Task: estimate the ML-HSE06 hybrid DFT result for a Ni-on-Cu substitution (Ni_Cu) in La2Cu2O2TeS [P4mm] (remark: further charges may be stable).
Answer: transition level above valence band (0/-1) 1.54 eV

Q: What does ML-HSE06 hybrid DFT give for interstitial H in Ca5Bi3F [I4/mcm] (remark: further charges may be stable)?
A: The transition level above valence band (0/-1) is 0.00 eV.

Task: estimate the ML-HSE06 hybrid DFT result for N on Se's site in Cu2ZnGeSe4 [I-42m] (remark: further charges may be stable).
Answer: transition level above valence band (0/-1) 0.09 eV

Task: estimate the ML-r²SCAN with HSE06 band edges result for a Li-on-Ca substitution (Li_Ca) in olivine-type Ca2SiS4 (remark: further charges may be stable).
Answer: transition level above valence band (0/-1) 1.11 eV

Task: estimate the ML-HSE06 hybrid DFT result for a Pt-on-Si substitution (Pt_Si) in SiSe2 [Ibam] (remark: further charges may be stable).
Answer: transition level above valence band (0/-1) 1.42 eV

Q: What does ML-DD-RSH-CAM give for Se on Sb's site in GeSi2Sb3 [C2/m] (remark: further charges may be stable)?
A: The transition level above valence band (0/-1) is 0.78 eV.

Q: What does ML-DD-RSH-CAM give for a S-on-As substitution (S_As) in RbAsPo2 [R-3m] (remark: further charges may be stable)?
A: The transition level above valence band (0/-1) is 0.41 eV.

Q: What does ML-r²SCAN with HSE06 band edges give for a C-on-O substitution (C_O) in Bi2(SeO3)2(SeO4) [C2/c] (remark: further charges may be stable)?
A: The transition level above valence band (0/-1) is 3.13 eV.